Within ML-HSE06+SOC, the In$_{0.5625}$Al$_{0.125}$Ga$_{0.3125}$Sb/In$_{0.125}$Al$_{0.875}$Sb heterojunction, pseudomorphic on InAs(001) (remark: this method failed a lab check) is found to have an E$_c$(In$_{0.125}$Al$_{0.875}$Sb) - E$_c$(In$_{0.5625}$Al$_{0.125}$Ga$_{0.3125}$Sb) of 0.41 eV.

Within ML-HSE06+SOC, In0.875Al0.125As/In0.8125Al0.1875As0.875P0.125 on GaAs(001) (remark: this method failed a lab check) is found to have an E$_c$(In$_{0.8125}$Al$_{0.1875}$As$_{0.875}$P$_{0.125}$) - E$_c$(In$_{0.875}$Al$_{0.125}$As) of 0.16 eV.

the (112) GaBi(PO$_4$)$_2$ surface (No. 119) was studied in ML-DFT-r2SCAN, where its surface energy γ equals 0.55 J/m^2.

Mg on Dy's site in Dy(OH)2Cl (P21/m) was studied in ML-DFT-HSE06 (remark: further charges may be stable; 4f levels left out), where its (-1/0) level relative to the valence band maximum equals 0.80 eV.

Ge16H13Br3O4Se2 (P-1) was studied in ML-r2SCAN+rVV10, where its estimated bandgap equals 1.74 eV.

Within ML-r2SCAN+rVV10, the (Mo_Zr + Zr_Mo) defect complex in zirconium molybdate (No. 164) (charge: 0) is found to have an energy cost of swapping two nearby atoms of 3.17 eV.

Y$_6$CoRu$_2$ (No. 44) was studied in ML-DFT-r2SCAN, where its plasma frequency ω$_p$ equals 1.67 eV.

CuGe$_9$H$_{14}$RuN$_3$O$_8$ (No. 2) was studied in ML-r2SCAN+rVV10, where its shear modulus of elasticity equals 12.2 GPa.

Within ML-DFT-r2SCAN, Ga2Sn2PtO7 (C2/c) (remark: without LO-TO splitting) is found to have a highest Γ-point phonon frequency of 769 cm⁻¹.

largely disordered PbTa on an a-SiO$_2$ substrate was studied in ML-DFT-r2SCAN (remark: a learned potential made the glass; this method failed a lab check), where its WF_eff equals 4.04 eV.

amorphous In51Mg28Hf14W7 oxide was studied in ML-DFT-r2SCAN (remark: a learned potential made the glass), where its DC dielectric constant equals 16.1.

Ga$_6$Fe$_7$SiC$_3$ (No. 119) was studied in ML-DFT-r2SCAN, where its formation energy equals 0.06 eV per atom.

Within ML-DFT-r2SCAN, La$_3$Ti$_2$O$_7$ (No. 139) (remark: without LO-TO splitting) is found to have a highest Γ-point phonon frequency of 601 cm⁻¹.

Within ML-DFT-r2SCAN, the (110) TiRe surface (No. 221) is found to have a vacuum work function of 4.72 eV.

Within ML-r2SCAN with HSE06 band edges, PtSn on GaP(110) (remark: this method failed a lab check) is found to have a φ$_{Bn}$ of 1.40 eV.

Si(110) covered by AlInN$_2$(010) [wurtzite (10-10)] was studied in ML-r2SCAN+rVV10 (remark: this method failed a lab check), where its work of separation (WoS) equals 2.67 J/m^2.

Within ML-DFT-HSE06, Ba3Zn2RuW2O11 (C2/c) is found to have an estimated bandgap of 1.50 eV.

Within ML-DFT-HSE06, the point defect As$_{\mathrm{Se}}$ in Rb$_2$Se$_2$ (No. 189) (remark: further charges may be stable) is found to have a (0/+1) level relative to the valence band maximum of 0.54 eV.

Within ML-r2SCAN+rVV10, a-PbGaZnO$_x$ (Pb:Ga:Zn = 83:12:5) (remark: a learned potential made the glass) is found to have an energy of formation from the elements of -1.33 eV per atom.

Within ML-DFT-r2SCAN, the dilute limit of Pd doping in bcc tantalum is found to have an impurity solution energy relative to its pure element of -0.74 eV.

Within ML-r2SCAN+rVV10, ZnO(11$\bar{2}$0) covered by AuSn$_4$(001) (remark: this method failed a lab check) is found to have a work of separation (WoS) of 0.91 J/m^2.

Within ML-DFT-r2SCAN, the (10-11) surface of Zn3(BO3)(PO4) (P-6) is found to have a surface energy γ of 0.90 J/m^2.

the interface between HfGe and H-terminated diamond(111) was studied in ML-r2SCAN with HSE06 band edges (remark: this method failed a lab check), where its φ$_{Bn}$ equals 4.66 eV.

MoSe$_2$(0001) covered by VB(010) was studied in ML-r2SCAN+rVV10 (remark: this method failed a lab check), where its work of separation (WoS) equals 1.70 J/m^2.